Estimated by a model fitted to DFT

Q: What does ML-estimated r2SCAN give for Si(i) in charge state 0 in ZrO2 (monoclinic)?
A: The kinetic barrier to long-range diffusion is 2.26 eV.

Task: estimate the ML-estimated r2SCAN result for Ni_Si bound to a nearest-neighbour Si vacancy carrying total charge +2 in SiC (3C).
Answer: migration barrier 5.59 eV

Task: estimate the ML-r2SCAN result for the interstitial Sc atom in the +3 charge state in ZnSe (space group F-43m) (zinc-blende).
Answer: diffusion barrier 1.33 eV

Q: What does ML-estimated HSE06 give for mobile interstitial Fe, q = +2 in TiO2 (rutile)?
A: The migration enthalpy is 1.22 eV.

Task: estimate the surrogate r2SCAN result for Au migration by the interstitial mechanism in CdTe (space group F-43m) (zinc-blende, charge -1).
Answer: activation energy for migration 0.76 eV

Task: estimate the ML-predicted r2SCAN result for migration of interstitial Br in YOF (space group R-3m) (rhombohedral, charge -1).
Answer: activation energy for migration 1.18 eV

Q: What does ML-HSE give for vanadium migration by the interstitial mechanism in HfO2 (space group Pca21) (polar orthorhombic, charge +1)?
A: The migration barrier is 2.33 eV.

Task: estimate the surrogate HSE06 result for diffusing Ge interstitials in charge state +2 in GaP (zinc-blende).
Answer: migration barrier 1.3 eV